Surrogate-model predictions for possibly hypothetical materials:

compound	symmetry	system	theory	remark	IP [eV]
Cr10 Ga4 In2 S20 Sn1	P2₁	(001) surface, from the bulk band edges	ML-HSE06	-	5.4
KLiZrS3	P21/m	(010) surface, from the bulk band edges	ML-HSE06	-	5.1
O7 Pr3 Re1	Cmcm	(100) surface, from the bulk band edges	ML-HSE06	4f levels left out	2.7
Al2 Mg1 O4	Cmcm	(001) surface, from the bulk band edges	ML-HSE06	-	8.3
Ba2 O6 Tc1 Th1	Fm-3m	(221) surface, from the bulk band edges	ML-r²SCAN	-	3.4
C6 Fe1 Na2 O6 Rb1	P2₁/c	(001) surface, from the bulk band edges	ML-r²SCAN	-	4.5
Mg1 Na1 Sc1 Se2 Te1	R3m	(02-21) surface, from the bulk band edges	ML-r2SCAN+rVV10	-	4.7
LiZn3InS5	C2	(30-1) surface, from the bulk band edges	ML-r2SCAN+rVV10	-	6.4
Cd3V2O8	C2/m	(201) surface, from the bulk band edges	ML-r²SCAN	-	7.4
Gd1 Rb1 Se3 Zn1	Cmcm	(110) surface, from the bulk band edges	ML-r²SCAN	-	4.9
Sb2 Se1 Te2	Pnma	(011) surface, from the bulk band edges	ML-r2SCAN+rVV10	-	4.9
Cu2 O6 P1 V1	C2/m	(100) surface, from the bulk band edges	ML-HSE06	-	6.6
MgH2P2O7	C2/c	(010) surface, from the bulk band edges	ML-r²SCAN	-	8.6
MgV2O6	P21/c	(001) surface, from the bulk band edges	ML-r²SCAN	-	8.1
Ce1 Rb2 Se4 Y1	P2/m	(001) surface, from the bulk band edges	ML-r²SCAN	-	1.7
KNaPrNbO5	P4/nmm	(001) surface, from the bulk band edges	ML-HSE06	4f levels left out	5.1
As1 Hf1 Rb1 Se1	R3m	(0001) surface, from the bulk band edges	ML-r2SCAN+rVV10	-	1.7
K4TiO4	P-1	(112) surface, from the bulk band edges	ML-HSE06	-	3.9
Al1 Ga1 H6	R-3	(11-20) surface, from the bulk band edges	ML-r²SCAN	-	7.2
Ba3LaTa3O12	R3m	(10-14) surface, from the bulk band edges	ML-r²SCAN	-	5.4
H1 K1	Fm-3m	(100) surface, from the bulk band edges	ML-r2SCAN+rVV10	-	4.0
NdTiO3	Pnma	(001) surface, from the bulk band edges	ML-r2SCAN+U	4f levels left out	3.2
Ca2SiO4	P21/c	(011) surface, from the bulk band edges	ML-r²SCAN	-	6.0
F6 Hg1 Li1 Tl1	P-31c	(11-23) surface, from the bulk band edges	ML-r²SCAN	-	8.6